Compound, Space group, System, Functional, Remark, Result
SiSrLaBiO6(1-12) slab, P-1, -, ML-r²SCAN, -, surface formation energy 0.7 J/m2
"P63mc CdS(10-10) on Ibam Ba2ZnSb2(010), fit 2", -, -, ML-r2SCAN+rVV10 with HSE06 band edges, -, valence band lineup (CdS measured from Ba2ZnSb2) -1.9 eV
amorphous Cu88B12 oxide, -, -, ML-r2SCAN with HSE06's shift, a learned potential made the glass; this method failed a lab check, predicted optical band gap (Tauc) 3.3 eV
SrHf21Ni2O45, Cmme, -, ML-G0W0 with spin-orbit coupling, -, predicted Eg 4.4 eV
amorphous Ta42Si41Pb17 oxide, -, -, ML-r²SCAN, a learned potential made the glass, static dielectric constant ε0 11
"Fm-3m PbTe(110) on Fd-3m Si(110), fit 2", -, -, ML-r2SCAN+rVV10 with HSE06 band edges, -, valence band lineup (PbTe measured from Si) -0.1 eV
S2Pt5P2, P4/mmm, -, ML-GGA-PBEsol, -, B0 169 GPa
NaCd2GaSe4(102) slab, I-42m, -, ML-r2SCAN+rVV10, -, IP 5.8 eV
NaAgH3IO6, R3, -, ML-r²SCAN, -, static k value 8
VTcN4H4, Pbcm, (001) surface, ML-r2SCAN+rVV10, -, IP 2.6 eV
GaRhO(CO3), Pnma, -, ML-r²SCAN, -, effective hole mass 3.0 m_e
a-Al2O3 covered by Hf3Y, -, -, ML-r²SCAN, a learned potential made the glass, rigid work of separation 3.7 J/m2